ML-r2SCAN+rVV10 gives CH3Br5OZn (Cc) a bulk modulus under hydrostatic loading of 10 GPa.
ML-r2SCAN+U gives LaFeUO6 (P-31c, #163) a bulk modulus under hydrostatic loading of 128 GPa.
ML-r²SCAN predicts that ScZr2Ag (Pmma, #51) has a bulk modulus under hydrostatic loading of 86 GPa.
ML-r2SCAN+U predicts that Ti2V(AsO4)3 (R-3c, #167) has a bulk modulus under hydrostatic loading of 129 GPa.
ML-r2SCAN+U+rVV10 gives NiPTaO5 (Pmn21, #31) a bulk modulus under hydrostatic loading of 104 GPa.
ML-r²SCAN gives RaAlGeH (P3m1) a bulk modulus under hydrostatic loading of 47 GPa.
ML-r²SCAN gives AlCuGa2 (Immm, #71) a bulk modulus under hydrostatic loading of 87 GPa.
ML-r²SCAN gives Al4ZrC4 (I4/m, #87) a bulk modulus under hydrostatic loading of 181 GPa.
ML-r²SCAN predicts that IrPt3Cu2 (P4/mmm, #123) has a bulk modulus under hydrostatic loading of 244 GPa.
ML-r²SCAN gives La2Mg4Al3Zn9 (C2/c, #15) a bulk modulus under hydrostatic loading of 68 GPa.
ML-r²SCAN gives Sc3ZrO (R-3c, #167) a bulk modulus under hydrostatic loading of 93 GPa.
ML-r²SCAN predicts that Fe15AlB32 (Cm) has a bulk modulus under hydrostatic loading of 280 GPa.
ML-r²SCAN predicts that Sc5GaSi3 (P63/mcm, #193) has a bulk modulus under hydrostatic loading of 89 GPa.
ML-r²SCAN gives InY2O2(AsO4) (P1, #1) a bulk modulus under hydrostatic loading of 88 GPa.
ML-r²SCAN gives TiNbRu2 (Cmmm, #65) a bulk modulus under hydrostatic loading of 240 GPa.
ML-r2SCAN+rVV10 predicts that K2NaGaSb2 (Cmce, #64) has a bulk modulus under hydrostatic loading of 22 GPa.
ML-r²SCAN gives Sc2Al2CoNi2 (Im-3m, #229) a bulk modulus under hydrostatic loading of 117 GPa.
ML-r²SCAN predicts that ScCuZn4 (Pmma, #51) has a bulk modulus under hydrostatic loading of 96 GPa.
ML-r²SCAN gives La5Sc5Ni4Bi2 (I-42d, #122) a bulk modulus under hydrostatic loading of 58 GPa.
ML-r²SCAN gives La2Hf5Zr3Zn2Ru3 (P2/m, #10) a bulk modulus under hydrostatic loading of 95 GPa.
ML-r²SCAN gives Zr3Pd4Se3 (Pnma) a bulk modulus under hydrostatic loading of 135 GPa.
ML-r2SCAN+U predicts that K2Ca3O8 (P4bm, #100) has a bulk modulus under hydrostatic loading of 60 GPa.
ML-r²SCAN predicts that TaIn2Si2 (I4/mmm) has a bulk modulus under hydrostatic loading of 75 GPa.
ML-r²SCAN gives Sc2Ti7Co4As4 (P1) a bulk modulus under hydrostatic loading of 137 GPa.
ML-r²SCAN predicts that Lu2Si2Ag (P4/mbm, #127) has a bulk modulus under hydrostatic loading of 97 GPa.
ML-r2SCAN+rVV10 gives C6H12N6O10Be (P-1, #2) a bulk modulus under hydrostatic loading of 19 GPa.
ML-r2SCAN+U predicts that Mg3CuO6 (P43212, #96) has a bulk modulus under hydrostatic loading of 136 GPa.
ML-r²SCAN predicts that BaGe3Se4 (Pm, #6) has a bulk modulus under hydrostatic loading of 33 GPa.
ML-r2SCAN+rVV10 predicts that B7H12F6N6O6 (C2, #5) has a bulk modulus under hydrostatic loading of 24 GPa.
ML-r²SCAN gives ErGa12 (I4/mmm, #139) a bulk modulus under hydrostatic loading of 69 GPa.
ML-r²SCAN predicts that TiAu3 (P4/mmm, #123) has a bulk modulus under hydrostatic loading of 154 GPa.
ML-r²SCAN predicts that Ra4MgCo3O12 (Im-3m) has a bulk modulus under hydrostatic loading of 114 GPa.